Predictions of a model fitted to DFT for materials that may not exist (not first-principles results).

* Ta0.85Mg0.09In0.06O2.31 glass: ML-r2SCAN+rVV10 (remark: a learned potential made the glass) Young modulus 95 GPa
* Al0.51Te0.49 glass: ML-r2SCAN+rVV10 (remark: a learned potential made the glass) Young modulus 37.4 GPa
* Si0.98Sr0.02O1.98 glass: ML-r2SCAN+rVV10 (remark: a learned potential made the glass) Young modulus 68 GPa
* Te0.6Ge0.22Sn0.1Si0.08 glass: ML-r2SCAN+rVV10 (remark: a learned potential made the glass) Young modulus 22.9 GPa
* silicon aluminum oxynitride glass (Si0.86Al0.14O0.663N0.844): ML-r2SCAN+rVV10 (remark: a learned potential made the glass) Young modulus 181 GPa
* amorphous Hf65C29H6 at 2.496 g/cm³: ML-r2SCAN+rVV10 (remark: a learned potential made the glass) Young modulus 164 GPa
* non-crystalline Co0.45B0.28W0.15La0.12: ML-r2SCAN (remark: a learned potential made the glass; the modulus is about 15% above a fully relaxed glass's) Young modulus 132 GPa
* amorphous Zn59Ge26Si15 oxide: ML-r2SCAN+rVV10 (remark: a learned potential made the glass) Young modulus 80 GPa
* Se0.38Ge0.35Sb0.27 glass: ML-r2SCAN+rVV10 (remark: a learned potential made the glass) Young modulus 31.4 GPa
* amorphous Ga19As10Cu50Te21: ML-r2SCAN+rVV10 (remark: a learned potential made the glass) Young modulus 51.1 GPa
* Ta0.37P0.35Te0.19Hf0.09O2.36 glass: ML-r2SCAN+rVV10 (remark: a learned potential made the glass) Young modulus 69 GPa
* Si-B-C glass (29 at.% B and 13 at.% C, balance Si, 1.749 g/cc): ML-r2SCAN+rVV10 (remark: a learned potential made the glass) Young modulus 80 GPa
* amorphous H38Si34N28 at 2.476 g/cm³: ML-r2SCAN+rVV10 (remark: a learned potential made the glass) Young modulus 128 GPa
* non-crystalline Ta0.57Ni0.23Nb0.2: ML-r2SCAN (remark: a learned potential made the glass; the modulus is about 15% above a fully relaxed glass's) Young modulus 133 GPa
* non-crystalline Co0.73Hf0.16Ba0.11: ML-r2SCAN (remark: a learned potential made the glass; the modulus is about 15% above a fully relaxed glass's) Young modulus 76 GPa
* Zn0.81W0.12In0.07O1.28 glass: ML-r2SCAN+rVV10 (remark: a learned potential made the glass) Young modulus 84 GPa